Read every value below as a machine-learned estimate of what the stated method would give, not as a calculation or measurement. Some random noise has been added.

Turning to a pair of adjacent defects in bulk hexagonal BN comprising H on the N sublattice and interstitial Au, the ML-estimated HSE06 neutral-state binding energy amounts to 4.1 eV.
What does ML-estimated r2SCAN give for the segregation energy (negative when the best interface site is more stable than a site inside the semiconductor) of one Co atom in an interstitial position at the interface between Ga and Ge(001) (remark: an idealized interface)? -1.22 eV.
With ML-estimated r2SCAN, the film-substrate work of separation (including relaxation, with the impurity remaining on the surface where it is more stable) for a film of Al(111) on Ti-ended Ti5Si3(0001) (Mn5Si3 structure) with Ti at a coverage of 0.57 ML at the interface (remark: not checked against measurements) is 3.3 J/m².
For a system consisting of Pd(001) on MgO(110) (rock salt structure) with 1.0e15 atoms/cm² of C between them (remark: this method failed a lab check: a work of adhesion's change between two substrates), the ML-estimated r2SCAN+rVV10 interfacial work of separation is 1.5 J/m².
The ML-estimated r2SCAN relaxed adhesion energy (work per area to split the interface, minimized over which surface keeps the impurity) for Ni(001) on Al2O3(11-20) (corundum structure) with O at a dose of 9.8e14 cm^-2 between them (remark: not checked against measurements) is about 1.6 J/m2.
This section concerns Au occupying one Si site immediately neighbouring N on the Ge sublattice in SiGe, ordered as zinc blende (the real alloy is random), whose binding energy (neutral pair relative to its separate neutral parts, positive if bound) in ML-estimated HSE06 is about 1.8 eV.
The interfacial work of separation (both surfaces relaxed, impurity retained by the one that binds it more strongly) obtained with ML-estimated r2SCAN for Ru(0001) on quartz-type GeO2(0001) with 2.4 atoms/nm² of Mg where the two meet (remark: not checked against measurements) is about 0.7 J/m2.
For a system consisting of Pd on the Hf sublattice paired with the Se_O substitutional defect at nearest-neighbour distance in polar orthorhombic HfO2 (remark: all defects neutral), the ML-estimated HSE06 binding energy is 2.8 eV.
The predicted segregation energy (dopant energy at the best interface site minus that inside the semiconductor) for the Pt (fcc)/Ge(110) interface with a substitutional S atom (remark: an idealized interface), using ML-estimated r2SCAN, is -2.3 eV.
